Surrogate-model predictions

Calculations on Fd-3m Ca2Ta2O7(100) on P41212 SiO2(001) with ML-predicted r2SCAN+rVV10 yield a work of separation of 2.6 J m⁻².
With ML-predicted r2SCAN+rVV10, we obtain for TiSb2(101)/MnIr(112) a work of separation of 2.9 J m⁻².
Calculations on YAg(100)/SrPd2(110) with ML-predicted r2SCAN+rVV10 yield a work of separation of 3 J m⁻².
With ML-predicted r2SCAN+rVV10, we obtain for YN(100)/Ag2BaSnS4(001) a work of separation of 0.7 J m⁻².